Estimates, from a fitted model

Columns: ML-estimated C11 [GPa]; ML-estimated Debye temperature [K]
WGe<sub>5</sub> 220 390
W2.1Mg0.9 (P63/mmc) 314 320
Zr<sub>0.9</sub>Hf<sub>0.1</sub>C<sub>0.94</sub> 465 680
As<sub>0.08</sub>P<sub>0.92</sub>O 52 340
tetragonal Eu<sub>0.99</sub>Ba<sub>0.01</sub>Al<sub>4</sub> (I4/mmm, No. 139) 98 340
YbHI<sub>2</sub> 55 150
MgAl8Fe4 240 540
SrMg<sub>2</sub>B<sub>4</sub>F<sub>18</sub> 71 370
Ca<sub>2</sub>LaF<sub>7</sub> 146 420
Dy2S7Ti2 135 330
Rb3NaCr2O8 56 270
Br5AlP2 21.3 130
HoZn<sub>3</sub>H<sub>9</sub> 69 360
CaMg<sub>3</sub>Sn<sub>2</sub> 88 320
P<sub>3</sub>Pb<sub>5</sub>O<sub>12</sub>F 87 270
tetragonal Zn<sub>0.1</sub>Ni<sub>0.9</sub>F<sub>2</sub> (P4<sub>2</sub>/mnm, No. 136) 150 470
magnesium hexafluorostannate (MgSnF<sub>6</sub>) 48.1 360
C2Mo5Si 450 500
Mn<sub>0.185</sub>Zn<sub>0.555</sub>Fe<sub>0.18</sub>Mg<sub>0.08</sub>Al<sub>2</sub>O<sub>4</sub> 292 740
Fe3.68Pd4.32 258 340
Na<sub>0.1</sub>Li<sub>0.9</sub>Br 40.0 250
NaHfCl<sub>5</sub> 28.4 170
EuTi<sub>0.91</sub>Nb<sub>0.09</sub>Se<sub>3</sub> 94 220
Ni<sub>0.05</sub>Mo<sub>0.95</sub> 412 430